Predictions of a model fitted to DFT for possibly hypothetical materials (not calculations)

Calculations on Mg₂SiZr [P4/nmm] with ML-r²SCAN yield an incompressibility of 67 GPa. With ML-PBEsol+U, we obtain for AgLiO₈Pr₄ [Cmmm] (remark: without LO-TO splitting) a top zone-centre optical mode of 653 1/cm. Calculations on In0.375Ga0.625P/ZnSe on GaAs(001) with ML-HSE06 + spin-orbit coupling (remark: this method failed a lab check) yield a valence band lineup (In₀.₃₇₅Ga₀.₆₂₅P measured from ZnSe) of 0.44 eV. Calculations on Ti₄V₅ [Im3̄m] with ML-r²SCAN yield an electrical resistivity at 300 K of 73 micro-ohm cm. Calculations on LaMn₃S₃Sb₃Se₉ [R3c] (temperature: 300) with ML-r²SCAN yield an average lattice thermal conductivity κ_L at 300 K without isotope scattering (Boltzmann transport equation, r2SCAN) of 0.65 W/(m·K). With ML-r²SCAN, we obtain for Ta3Ti6In12B20 [R-3m] a ΔH_f of -0.52 eV/atom. Calculations on CoGe₈Mn₃Sc₄Ti₃Zr [Cmmm] with ML-r²SCAN yield a modulus of rigidity (G) of 75 GPa. With ML-HSE06 + spin-orbit coupling, we obtain for the interface of In₀.₁₈₇₅Ga₀.₈₁₂₅As₀.₃₁₂₅Sb₀.₆₈₇₅ with In₀.₄₃₇₅Al₀.₅₆₂₅As₀.₂₅Sb₀.₇₅, (001) orientation, at the in-plane lattice constant of GaSb (remark: this method failed a lab check) a conduction band lineup (In₀.₄₃₇₅Al₀.₅₆₂₅As₀.₂₅Sb₀.₇₅ measured from In₀.₁₈₇₅Ga₀.₈₁₂₅As₀.₃₁₂₅Sb₀.₆₈₇₅) of 0.60 eV. With ML-r²SCAN, we obtain for La₃N₂ [C2/m] a ΔH_f of -1.24 eV/atom. With an ML model of the study of a defect (r²SCAN, against HSE06's band edges), we obtain for a substitutional gallium impurity (Ga_C) in diamond (C) (remark: further charges may be stable) a ΔE_f of the defect at midgap under optimal growth conditions for its formation of 7.08 eV. With an ML model of a dielectric-dependent hybrid + spin-orbit coupling, we obtain for the interface of Ca₀.₅Sr₀.₅SnO₃ with SrTi₀.₇₅Zr₀.₂₅O₃, (001) orientation, at the in-plane lattice constant of KTaO₃ (remark: this method failed a lab check) a valence band lineup (Sr₀.₅Ca₀.₅SnO₃ measured from SrZr₀.₂₅Ti₀.₇₅O₃) of -0.80 eV. With ML-r²SCAN, we obtain for CrGePt [Cmce] an incompressibility of 139 GPa. Calculations on the cubic RuAl(100)/monoclinic Zn₃Mo₂O₉(001) interface with ML-r²SCAN+rVV10 (remark: this method failed a lab check) yield a work of separation per unit area of 2.15 J m-2. With ML-r²SCAN, we obtain for Hf₄MoN₃ [P6₃/mmc] an estimated band gap E_g of 0.00 eV. Calculations on zirconium in nickel at 750 K with ML-r²SCAN yield a Gibbs free energy of grain boundary segregation of -1.12 eV. With ML-r²SCAN, we obtain for a dilute Sn solute in Ir [Fm3̄m] a solution enthalpy referenced to the pure solute element of 0.57 eV. Calculations on a germanium antisite on the zinc site (Ge_Zn) in As₂GeZn [I4̄2d] with ML-r²SCAN with HSE06 band edges (remark: further charges may be stable) yield a charge-state transition level (+1/0) referenced to the VBM of 0.98 eV. Calculations on Pmc21 AlGaN2(100) [wurtzite (11-20)] on R-3 ScCl3(0001) with ML-r²SCAN+rVV10 (remark: this method failed a lab check) yield a work of separation per unit area of 0.26 J m-2. Calculations on the (11-20) surface of Zr3Fe3CuGe2 [P-62m] with ML-r²SCAN yield an E_surf of 2.01 J m-2. Calculations on the (0001) facet of Ba₃O₆Sn₂Sr [P3̄m1] with ML-r²SCAN yield an ionisation energy of 3.55 eV. With ML-r²SCAN+U+rVV10, we obtain for V(BF4)2 [C2/c] a ΔH_f of -3.00 eV/atom. Calculations on the hexagonal PtSn(101̄0)/δ-NbN(100) interface, fit 2 with ML-r²SCAN+rVV10 (remark: this method failed a lab check) yield a work of separation per unit area of 1.35 J m-2. Calculations on the interface of Mg₀.₆₂₅Cd₀.₃₇₅S with GaAs, (001) orientation, at the in-plane lattice constant of AlP₀.₃₁₂₅Sb₀.₆₈₇₅ with ML-HSE06 + spin-orbit coupling (remark: this method failed a lab check) yield a valence band lineup (Cd₀.₃₇₅Mg₀.₆₂₅S measured from GaAs) of -1.98 eV. Calculations on CdTiTeO6 [P1] with ML-r²SCAN and r²SCAN+rVV10 yield an ion-clamped dielectric constant of 4.40. With ML-r²SCAN+rVV10, we obtain for Os(0001) on top of Al-terminated 211 MAX-structured Ti₂AlC(0001) (remark: this method failed a lab check) an interface separation energy of 4.66 J m-2. With ML-r²SCAN with HSE06 band edges, we obtain for an aluminum antisite on the tellurium site (Al_Te) in Al₅CoO₁₈Te₃ [P4₂nm] (remark: further charges may be stable) a charge-state transition level (+1/0) referenced to the VBM of 0.48 eV. With ML-r²SCAN+rVV10, we obtain for Ba2W2N5 [C2/m] an estimated band gap E_g of 0.00 eV. Calculations on monolayer ZrS₃ contacted by Ru(0001) with ML-r²SCAN+rVV10 with HSE06 band edges (remark: this method failed a lab check) yield an n-type Schottky barrier height of 0.19 eV. Calculations on amorphous silicon germanium barium oxide (Ge/(Si+Ge+Ba) = 0.27, Ba/(Si+Ge+Ba) = 0.07) with ML-r²SCAN+rVV10 (remark: a learned potential made the glass) yield a density of 2.92 g/cm^3. With ML-r²SCAN, we obtain for a film of Bi on Ga₂AsP(001) an interfacial energy σ of 0.71 J m-2. Calculations on Cr3Ge on InAs(110) with ML-r²SCAN yield an interfacial energy σ of 1.67 J m-2. Calculations on I4/mmm MoSi2(101) on F-43m AlSb(110) with ML-r²SCAN+rVV10 with HSE06 band edges (remark: this method failed a lab check) yield an n-type Schottky barrier height of 0.76 eV.